Estimates, from a fitted model

compound | ML-estimated characteristic Debye temperature [K]
C2/c O₆PdS₂Sr, 275
Yb17Se15, 240
Sm₀.₆Ce₁.₄InGe₂, 230
Fe₀.₇Ga₀.₃, 382
F4̄3m AgSbSe₄Zn₂, 199
In5Se8, 179
HgS₂, 187
MnSn₂Ta₅, 263